Neural-network predictions for possibly hypothetical materials (not calculations).

With ML-r2SCAN meta-GGA, we obtain for Ga2Hf5O11Ti2 (P-3m1) a universal anisotropy index (5G_V/GR + KV/KR − 6) of 3.0.

Calculations on Cd10(PO4)6S (P-3) with ML-r2SCAN meta-GGA yield a universal anisotropy index (5G_V/GR + KV/KR − 6) of 0.149.

With ML-r2SCAN meta-GGA, we obtain for GdNb2O6Sr4 (Pmm2) a universal anisotropy index (5G_V/GR + KV/KR − 6) of 0.32.

With ML-r²SCAN+rVV10, we obtain for As7Na8SbTe24 (P-1) a universal anisotropy index (5G_V/GR + KV/KR − 6) of 1.65.

Calculations on Al8La12Ni2Zn7 (P4mm) with ML-r2SCAN meta-GGA yield a universal anisotropy index (5G_V/GR + KV/KR − 6) of 0.57.

With ML-r2SCAN meta-GGA, we obtain for Al2PtRh (P4/mmm) a universal anisotropy index (5G_V/GR + KV/KR − 6) of 2.29.

With ML-r2SCAN meta-GGA, we obtain for Cu10EuFe5Sn4 (P-6m2) a universal anisotropy index (5G_V/GR + KV/KR − 6) of 0.266.

With ML-r2SCAN meta-GGA, we obtain for PdAg (Pm-3m) a universal anisotropy index (5G_V/GR + KV/KR − 6) of 2.70.

With ML-r²SCAN+U, we obtain for CoFeO4Sn (Imma) a universal anisotropy index (5G_V/GR + KV/KR − 6) of 0.36.

With ML-r2SCAN meta-GGA, we obtain for AlMnTa (Imma) a universal anisotropy index (5G_V/GR + KV/KR − 6) of 0.035.

With ML-r²SCAN+U, we obtain for Al5CrMo5O24 (C2) a universal anisotropy index (5G_V/GR + KV/KR − 6) of 0.34.

With ML-r²SCAN+rVV10, we obtain for CoH5Hg5N5O3 (P-1) a universal anisotropy index (5G_V/GR + KV/KR − 6) of 4.5.

With ML-r2SCAN meta-GGA, we obtain for Ga2RuSc4Zn (R-3m) a universal anisotropy index (5G_V/GR + KV/KR − 6) of 1.33.

With ML-r2SCAN meta-GGA, we obtain for C14Pt2Ta3Ti12 (I4132) a universal anisotropy index (5G_V/GR + KV/KR − 6) of 0.082.

Calculations on Fe5Pd4Ru (Pmmm) with ML-r2SCAN meta-GGA yield a universal anisotropy index (5G_V/GR + KV/KR − 6) of 1.55.

Calculations on Al2AuCu2GaHf2 (C2/m) with ML-r2SCAN meta-GGA yield a universal anisotropy index (5G_V/GR + KV/KR − 6) of 0.36.